Machine-learning estimates, not calculations

ML-estimated HSE06 gives a nearest-neighbor pair of the O vacancy and a Fe atom occupying a Zr site in m-ZrO2 a binding energy (attraction positive) for Fe_Zr(0) + v_O(+2) → Fe_Zr–v_O(+2) of 0.57 eV.

ML-estimated HSE06 gives a nearest-neighbor pair of a Co_i interstitial and Li substituting for Al in θ-Al2O3 (remark: shallow levels aren't counted) a ε(+2/+1) referenced to the valence band edge of 0.16 eV.

ML-HSE06 gives a complex of one P atom in place of a host Al atom and B occupying one Al site at nearest-neighbour separation in zinc-blende AlAs (space group F-43m) a pair binding energy for a Fermi level at the valence band's top of 0.03 eV.

ML-HSE06 gives Si on interstitial sites in charge state +2 in SnO2 (rutile) an energy barrier for diffusion (excluding formation) of 0.99 eV.

estimated HSE06 predicts that one Cu atom in an interstitial position adjacent to O on the F sublattice in CaF2 (space group Fm-3m) has a binding energy (positive if they attract) (O_F(+1) + Cu_i(+2) → O_F–Cu_i(+3)) of -0.54 eV.

ML-HSE06 gives Cl at an As site paired with Ga substituting for As in cubic GaAs a binding energy in the neutral charge state of 2.09 eV.

ML-estimated HSE06 predicts that Al at a site normally held by W directly beside Zr on the W sublattice in 2H-WS2 (space group P63/mmc) has a binding energy (positive if they attract) (between neutral defects) of 0.23 eV.

ML-predicted HSE06 gives a complex of Mg substituting for Zn and a Cu_i interstitial in zinc-blende ZnSe (remark: shallow levels aren't counted) a ε(+1/-1) − E_V of 2.32 eV.

surrogate HSE06 predicts that the Zr_Ga-K_i pair in wurtzite GaN has a pair binding energy for a Fermi level at mid-gap of -0.35 eV.

ML-predicted HSE06 gives a complex of a single Cu interstitial and the F-on-O substitution at nearest-neighbour separation in tetragonal SrTiO3 (space group I4/mcm) a binding energy (positive if they attract) (F_O(+1) + Cu_i(+1) → F_O–Cu_i(+2)) of -0.06 eV.

ML-predicted HSE06 gives the nearest-neighbour pair of Cr at a site normally held by Si and the Pd-on-Si substitution in diamond cubic Si (space group Fd-3m) (remark: shallow levels aren't counted) an energy of the 0/-1 transition above the valence band top of 0.96 eV.

estimated HSE06 gives a nearest-neighbor pair of a lithium interstitial and potassium on the hafnium site in monoclinic HfO2 (space group P21/c) an association energy for K_Hf(-1) + Li_i(+1) → K_Hf–Li_i(0) of 0.65 eV.